ML-r2SCAN with HSE06 band edges predicts that a Se substitutional on P in Al24In8SbP31 (R3m) (at the defect's most favorable μ limit) (remark: further charges may be stable) has a formation energy ΔE_f with the Fermi level at the center of the bandgap of 0.30 eV.
ML-DFT (r2SCAN) gives amorphous Fe0.38Hf0.34Ni0.15Zr0.13 (remark: a learned potential made the glass) a mass density (ρ) of 10.61 g cm⁻³.
ML-DFT (r2SCAN) gives YSc2Al9 (P63/mmc) a predicted E_gap of 0.00 eV.
ML-r2SCAN with HSE06 band edges predicts that the interface between Ni2In3 and β-Ga2O3(001) (remark: this method failed a lab check) has an n-SBH of 0.96 eV.
ML-r2SCAN with hybrid band edges gives amorphous P0.5Sn0.5O1.64N0.41 on GaN (remark: a learned potential made the glass; this method failed a lab check) a conduction band offset ΔE_c (positive if lower in the semiconductor) of 1.65 eV.
ML-DFT (r2SCAN) predicts that InRu2La6 (C2/m) has a formation enthalpy of -0.34 eV/atom.
ML-DFT (r2SCAN) gives amorphous Ga0.45Ge0.17Te0.38 (remark: a learned potential made the glass) an ε(0) of 18.1.
an ML model of the study of adsorption in HSE06+D4 (starting from r2SCAN+rVV10's structures) gives the Pb3Hf6C4(20-21) surface (P-6m2) a C* adsorption energy ΔE_ads (hybrid DFT, HSE06+D4) of 2.00 eV.
ML-r2SCAN+rVV10 gives NiSi2(111)/Bi2Se3 monolayer an unrelaxed work of adhesion of 0.48 J m-2.
ML-DFT (r2SCAN) gives Ga2Zn2Mg (P4/nmm) a Drude plasma energy ħΩ_p of 6.88 eV.
ML-DFT (r2SCAN) predicts that a neutral N vacancy defect in CoZr4N2 (Cmcm) (nitrogen-rich environment) has a formation energy E_f of 4.26 eV.
ML-HSE06 + SOC predicts that the ZnSeTe (68.75% Te)–InP heterointerface, pseudomorphic on InP(001) (remark: this method failed a lab check) has a valence band offset ΔE_v (positive if lower in the second layer) of 0.31 eV.
ML-DFT (r2SCAN) predicts that CuBe deposited on a-HfO2 (remark: a learned potential made the glass) has an unrelaxed W_sep of 2.74 J m-2.
ML-HSE06 + SOC gives the In0.0625Al0.375Ga0.5625N–InAlN (6.25% In) heterointerface, pseudomorphic on In0.125Al0.875N(10−10) (remark: this method failed a lab check) a valence band offset ΔE_v (positive if lower in the second layer) of 0.50 eV.
ML-DFT (r2SCAN) gives W2CH (R-3m) an electron-phonon resistivity at 300 K of 15.0 uOhm cm.
ML-DFT (r2SCAN) predicts that Al2Sm4O9 (P2_1/c) has a formation enthalpy of -3.62 eV/atom.
an ML model of the study of a defect (r2SCAN+rVV10, against HSE06's band edges) predicts that an As substitutional on Se in ordered Sb2Se1.5S1.5 (Pmc2_1) (remark: further charges may be stable) has a defect formation energy at mid-gap under the most favorable growth conditions of 0.54 eV.
ML-r2SCAN+rVV10 gives the Ge–S exchange defect in AlTlGeS3 (P2_1/m) (charge: 0) an energy required to interchange two atoms on nearby lattice sites of 2.68 eV.
ML-DFT (r2SCAN) predicts that Pd3IrAs8 (R-3) has a formation enthalpy of -0.38 eV/atom.
ML-r2SCAN with HSE06 band edges gives the interface between CuGa2 and InGaAs2(001) (remark: this method failed a lab check) an n-SBH of 0.02 eV.
ML-DFT (r2SCAN) gives dilute-limit Ag incorporation in fcc gold a solution enthalpy referenced to the pure solute element of -0.20 eV.
ML-DFT (r2SCAN) gives CrHo3C3 (Cm) (remark: without LO-TO splitting) an ω_max(Γ) of 784 cm⁻¹.
ML-r2SCAN with hybrid band edges gives an a-Ta0.6Dy0.4O2.1 gate dielectric on GaAs (remark: a learned potential made the glass; this method failed a lab check; 4f levels left out) a conduction band offset ΔE_c (positive if lower in the semiconductor) of 1.58 eV.
ML-r2SCAN+rVV10 predicts that amorphous Ta0.54Bi0.41Zr0.05O2.065 (remark: a learned potential made the glass) has a mass density (ρ) of 8.13 g cm⁻³.